Output of a DFT surrogate for materials that may not exist (not calculations):

Formula; Symmetry; Theory; Remark; Result
PdSb on top of Si(100); -; ML-r2SCAN with HSE06 band edges; this method failed a lab check; Ec − EF at the interface 0.61 eV
MgZnF4; Cmc21; ML-r2SCAN meta-GGA; -; optical dielectric constant calculated with r2SCAN 2.12
orthorhombic BSc4; No. 63; ML-r2SCAN meta-GGA; -; intrinsic resistivity at 300 K 100 micro-ohm cm
VSc3Y3N7; R3m; ML-r2SCAN meta-GGA; -; modulus of elasticity in shear 137 GPa